{"formula": "HfGe5N4", "sg": "C2/m", "case": "(100) surface", "xc": "an ML model of the study of adsorption in HSE06 (starting from r2SCAN's structures)", "H adsorption energy (HSE06) [eV]": -0.26}
{"formula": "monoclinic Ni2HfB2(10-1)", "sg": "C2/c", "xc": "ML-RPBE", "E_ads(C) from RPBE [eV]": 1.65}